Surrogate-model predictions

ML-r2SCAN gives Ge interstitial migration in cubic BAs (space group #216) (zinc-blende, charge state 0) a migration barrier of 1.31 eV.